# Predictions of a model fitted to DFT for known or invented materials

ML-r²SCAN gives the largely disordered TcZr/a-Al₂O₃ interface (remark: a learned potential made the glass) an unrelaxed work of separation of 3.83 J/m². ML-r²SCAN predicts that the Mn₃Co/a-Al₂O₃ interface (remark: a learned potential made the glass) has an unrelaxed work of separation of 2.07 J/m². ML-r²SCAN gives crystalline Cr3Al on amorphous ZrO2 with 4.5 O/nm² between them (remark: a learned potential made the glass) an unrelaxed work of separation of 2.83 J/m². ML-r²SCAN gives the Ni₃Ca/a-Al₂O₃ interface, with 7 interfacial O atoms per nm² (remark: a learned potential made the glass) an unrelaxed work of separation of 2.49 J/m². ML-r²SCAN predicts that Pd3Ta on amorphous Al2O3 (remark: a learned potential made the glass) has an unrelaxed work of separation of 1.30 J/m². ML-r²SCAN predicts that crystalline HfAlN2 on amorphous Al2O3 with 7 O/nm² between them (remark: a learned potential made the glass) has an unrelaxed work of separation of 4.58 J/m². ML-r²SCAN predicts that the crystalline MoVN₂/a-ZrO₂ interface (remark: a learned potential made the glass) has an unrelaxed work of separation of 2.07 J/m². ML-r²SCAN predicts that the crystalline Nb₃TiN₄/a-HfO₂ interface (remark: a learned potential made the glass) has an unrelaxed work of separation of 1.95 J/m². ML-r²SCAN predicts that crystalline Nb3Al on amorphous ZrO2 (remark: a learned potential made the glass) has an unrelaxed work of separation of 3.10 J/m². ML-r²SCAN predicts that the largely disordered Zr₃Bi/a-HfO₂ interface (remark: a learned potential made the glass) has an unrelaxed work of separation of 2.99 J/m². ML-r²SCAN predicts that the PtHf/a-HfO₂ interface, with 2 interfacial O atoms per nm² (remark: a learned potential made the glass) has an unrelaxed work of separation of 3.98 J/m². ML-r²SCAN gives the Lu/a-Al₂O₃ interface, with 7 interfacial O atoms per nm² (remark: a learned potential made the glass) an unrelaxed work of separation of 3.65 J/m². ML-r²SCAN gives the crystalline Zr₃Pb/a-HfO₂ interface (remark: a learned potential made the glass) an unrelaxed work of separation of 3.23 J/m². ML-r²SCAN predicts that the Ni₃Pt/a-SiO₂ interface (remark: a learned potential made the glass) has an unrelaxed work of separation of 0.75 J/m². ML-r²SCAN predicts that the TlNb/a-Al₂O₃ interface (remark: a learned potential made the glass) has an unrelaxed work of separation of 0.40 J/m². ML-r²SCAN gives the Ir₃Sc/a-HfO₂ interface (remark: a learned potential made the glass) an unrelaxed work of separation of 3.38 J/m².